Calculated results with some random noise added

approximate r2SCAN predicts that migration of interstitial B in ZnTe in F-43m (zinc-blende, charge -1) has a migration barrier (in all three dimensions) of 0.38 eV. approximate r2SCAN predicts that Al migration by the vacancy mechanism in Y2O3 in Ia-3 (bixbyite, on Y's site, paired with a vacancy of Y, charge -3) has a migration enthalpy (in all three dimensions) of 1.97 eV.